Surrogate-model predictions.

Calculations on a film of Os(0001) on Y$_{2}$Si$_{2}$O$_{7}$(111) with ML-r2SCAN+rVV10 with HSE06 band edges yield an electron barrier of 2.7 eV.
Calculations on the (10-10) surface of AlP (P63mc) with an ML model of the study of adsorption in HSE06 (starting from r2SCAN's structures) yield an adsorption energy of H2O by HSE06 of -1.0 eV.